- intermetallic AgPd6Zn5 [Cmmm, no. 65]: ML-r2SCAN plasma energy ħω_p 6.30 eV
- intermetallic Y5CoIn2 [Pbam, no. 55]: ML-r2SCAN plasma energy ħω_p 1.79 eV
- MnIn3Mo9Rh3C7 [Fdd2, no. 43]: ML-r2SCAN plasma energy ħω_p 2.27 eV
- Sr7NbInRe5Mo6 [P4/nmm, no. 129]: ML-r2SCAN plasma energy ħω_p 2.43 eV